Output of a DFT surrogate for real and hypothetical materials.

- HLu4S7Y (P21/m): ML-r2SCAN meta-GGA predicted gap slope with log volume 3.7 eV